All values below are estimates from a machine-learned model of what the named method would give, not calculations or measurements. Some random noise has been added.

For S on the Si sublattice at the boundary between Si(110) and a film of Ir (fcc) (remark: an idealized interface), the interfacial dopant segregation energy at the ML-predicted DFT-r2SCAN level of theory is -1.8 eV.
In the case of an interstitial Ag atom at the buried interface of Ir-covered Si(111) (remark: an idealized interface), the segregation energy from ML-predicted DFT-r2SCAN is -2.5 eV.
Checked the ML-predicted DFT-r2SCAN segregation energy per atom (most stable interface position minus a position inside the semiconductor) for the Cu/Si(111) interface with an interstitial Na atom (remark: an idealized interface) and got -0.2 eV.
The table lists the ML-predicted DFT-r2SCAN dopant segregation energy (positive if the dopant prefers the semiconductor interior to every interface site) for the O interstitial at the interface that SiGe(100) forms with Er (remark: an idealized interface) as -2.72 eV.
This section concerns one Cr atom in an interstitial position at the Rh/Ge(100) interface (remark: an idealized interface), whose minimum segregation energy (interface minus semiconductor interior, at the most favourable site) in ML-predicted DFT-r2SCAN is -3.1 eV.
ML-predicted DFT-r2SCAN predicts the segregation energy (final minus initial energy as the dopant leaves the semiconductor interior for the best interface site) for an interface between GdSi2 and Ge(100) containing Ni at an interstitial site (remark: an idealized interface) to be about -2.34 eV.
Modelling an extra Ag atom between lattice sites at the interface of amorphous Zr0.8Sc0.2O1.9 on Ge(100) (remark: an idealized interface; a learned potential made the glass) with ML-predicted DFT-r2SCAN, one finds that the segregation energy (energy change on moving the dopant from inside the semiconductor to its most stable interface site) is about -1.74 eV.
ML-predicted DFT-r2SCAN | C at a site normally held by Si sitting between the ZrPt3 film and the SiGe(110) surface (remark: an idealized interface) | interface segregation energy (lowest-energy interface site minus semiconductor bulk site) | 0.0 eV
ML-predicted DFT-r2SCAN | the Re/Si(111) heterointerface hosting Sn occupying one Si site (remark: an idealized interface) | dopant segregation energy | -0.21 eV
Next is an interstitial Hf atom at the interface between amorphous Ca0.8Ge0.2O1.2 and SiGe(100) (remark: an idealized interface; a learned potential made the glass), where ML-predicted DFT-r2SCAN puts the dopant segregation energy at -3.7 eV.
ML-predicted DFT-r2SCAN predicts the best-site segregation energy (interface minus semiconductor interior) for the Si_Ge substitutional defect located at the Ge(100)/NiGe boundary (remark: an idealized interface) to be -0.2 eV.
ML-predicted DFT-r2SCAN | interstitial Fe at the Si(110) face beneath a layer of Sr5Ge3 (remark: an idealized interface) | bulk-to-interface segregation energy | -1.5 eV
